# Neural-network predictions for known or invented materials (not first-principles results)

Lu2Mn(SO4)2(HfO3)2 (P-1) (T/K = 300) was studied in ML-DFT (r2SCAN), where its isotopically pure lattice thermal conductivity equals 2.24 W/(m K).
Within ML-r2SCAN+rVV10, the (10-10) surface of Li6CoS4 (P63mc) (from the bulk band edges) is found to have an ionization potential of 4.20 eV.